CaCu$_{3}$Al$_{2}$ (space group #63) by ML-r²SCAN -> universal anisotropy index (5G_V/G$_{R}$ + K$_{V}$/K$_{R}$ − 6) 0.63
Ti$_{5}$Be$_{2}$B$_{8}$ (space group #10) by ML-r²SCAN -> universal anisotropy index (5G_V/G$_{R}$ + K$_{V}$/K$_{R}$ − 6) 0.103
Ba$_{2}$RhAl$_{6}$ (space group #164) by ML-r²SCAN -> universal anisotropy index (5G_V/G$_{R}$ + K$_{V}$/K$_{R}$ − 6) 0.81
Ba$_{3}$(CO$_{3}$)Br$_{4}$ (space group #167) by ML-r²SCAN -> universal anisotropy index (5G_V/G$_{R}$ + K$_{V}$/K$_{R}$ − 6) 0.60
Sr$_{4}$Ca$_{8}$Be$_{2}$SnAs$_{9}$ (space group #123) by ML-r²SCAN -> universal anisotropy index (5G_V/G$_{R}$ + K$_{V}$/K$_{R}$ − 6) 0.178
LaPd$_{6}$Te$_{2}$ (space group #107) by ML-r²SCAN -> universal anisotropy index (5G_V/G$_{R}$ + K$_{V}$/K$_{R}$ − 6) 0.64
Sc$_{4}$BaNi (space group #123) by ML-r²SCAN -> universal anisotropy index (5G_V/G$_{R}$ + K$_{V}$/K$_{R}$ − 6) 0.64
Li$_{2}$Ti$_{3}$O$_{7}$ (space group #57) by ML-r²SCAN -> universal anisotropy index (5G_V/G$_{R}$ + K$_{V}$/K$_{R}$ − 6) 0.68
Ca$_{2}$PtZn$_{4}$Ge$_{3}$ (space group #115) by ML-r²SCAN -> universal anisotropy index (5G_V/G$_{R}$ + K$_{V}$/K$_{R}$ − 6) 0.276
MgTa$_{2}$Se$_{4}$ (space group #12) by ML-r²SCAN -> universal anisotropy index (5G_V/G$_{R}$ + K$_{V}$/K$_{R}$ − 6) 0.74
PuOs$_{4}$As$_{12}$ (space group #204) by ML-r²SCAN -> universal anisotropy index (5G_V/G$_{R}$ + K$_{V}$/K$_{R}$ − 6) 0.060
Sr$_{6}$PtSb$_{2}$ (space group #189) by ML-r2SCAN+rVV10 -> universal anisotropy index (5G_V/G$_{R}$ + K$_{V}$/K$_{R}$ − 6) 0.242
Ni2CoTi3(PO4)6 (space group R3) by ML-r2SCAN+U -> universal anisotropy index (5G_V/G$_{R}$ + K$_{V}$/K$_{R}$ − 6) 0.109
HfMn$_{7}$AlSnC$_{2}$ (space group #164) by ML-r²SCAN -> universal anisotropy index (5G_V/G$_{R}$ + K$_{V}$/K$_{R}$ − 6) 0.153
ThVNi$_{5}$Pd$_{3}$W$_{4}$ (space group #147) by ML-r²SCAN -> universal anisotropy index (5G_V/G$_{R}$ + K$_{V}$/K$_{R}$ − 6) 0.39
Sr$_{4}$CoSb$_{2}$Rh (space group #99) by ML-r2SCAN+rVV10 -> universal anisotropy index (5G_V/G$_{R}$ + K$_{V}$/K$_{R}$ − 6) 0.46
Sc$_{15}$Ti$_{8}$Mn$_{3}$Rh$_{4}$ (space group #123) by ML-r²SCAN -> universal anisotropy index (5G_V/G$_{R}$ + K$_{V}$/K$_{R}$ − 6) 0.29
Mg4PtCu3 (space group I41md) by ML-r²SCAN -> universal anisotropy index (5G_V/G$_{R}$ + K$_{V}$/K$_{R}$ − 6) 2.9
Np$_{3}$GaTiS$_{7}$ (space group #173) by ML-r²SCAN -> universal anisotropy index (5G_V/G$_{R}$ + K$_{V}$/K$_{R}$ − 6) 0.176
Sc$_{6}$TlMo$_{3}$As$_{2}$Se$_{5}$ (space group #156) by ML-r2SCAN+rVV10 -> universal anisotropy index (5G_V/G$_{R}$ + K$_{V}$/K$_{R}$ − 6) 0.69
InSnVF$_{6}$ (space group #1) by ML-r2SCAN+U -> universal anisotropy index (5G_V/G$_{R}$ + K$_{V}$/K$_{R}$ − 6) 1.78
MgAl$_{5}$ (space group #1) by ML-r²SCAN -> universal anisotropy index (5G_V/G$_{R}$ + K$_{V}$/K$_{R}$ − 6) 0.117
Sc$_{8}$Zr$_{3}$S$_{13}$ (space group #2) by ML-r2SCAN+rVV10 -> universal anisotropy index (5G_V/G$_{R}$ + K$_{V}$/K$_{R}$ − 6) 0.65
Eu$_{2}$Sn (space group #62) by ML-r²SCAN -> universal anisotropy index (5G_V/G$_{R}$ + K$_{V}$/K$_{R}$ − 6) 0.59
Sc8C3In (space group R-3m) by ML-r²SCAN -> universal anisotropy index (5G_V/G$_{R}$ + K$_{V}$/K$_{R}$ − 6) 1.45
Cu$_{7}$Ge$_{8}$O$_{22}$(O$_{2}$) (space group #12) by ML-r²SCAN -> universal anisotropy index (5G_V/G$_{R}$ + K$_{V}$/K$_{R}$ − 6) 0.74
Ba6IrPdAs2 (space group R3) by ML-r²SCAN -> universal anisotropy index (5G_V/G$_{R}$ + K$_{V}$/K$_{R}$ − 6) 0.48
Li$_{3}$In$_{4}$Co$_{4}$AgS$_{12}$ (space group #63) by ML-r²SCAN -> universal anisotropy index (5G_V/G$_{R}$ + K$_{V}$/K$_{R}$ − 6) 0.218
Sc4Ru2RhAl (space group R-3m) by ML-r²SCAN -> universal anisotropy index (5G_V/G$_{R}$ + K$_{V}$/K$_{R}$ − 6) 0.32
Hf$_{4}$Ta$_{3}$Cr$_{3}$C$_{8}$ (space group #166) by ML-r²SCAN -> universal anisotropy index (5G_V/G$_{R}$ + K$_{V}$/K$_{R}$ − 6) 0.126
Ba$_{2}$TiIrO$_{6}$ (space group #87) by ML-r2SCAN+U -> universal anisotropy index (5G_V/G$_{R}$ + K$_{V}$/K$_{R}$ − 6) 0.119
AsSbTe (space group #198) by ML-r²SCAN -> universal anisotropy index (5G_V/G$_{R}$ + K$_{V}$/K$_{R}$ − 6) 0.50